Q: What does ML-HSE give for lithium aluminate (R3̄m)?
A: The static dielectric constant is 11.2.

Task: estimate the ML-r²SCAN result for the (101) surface plane of Pt₂RuNi (Pmmm).
Answer: adsorption energy of H by r2SCAN -0.62 eV

Task: estimate the ML-HSE result for BaCoSe₂O₈ (R3̄).
Answer: electronic permittivity 3.10

Q: What does ML-r²SCAN give for Pt₃BiCu₃InBa₈ (P6̄2m)?
A: The plasma frequency is 1.91 eV.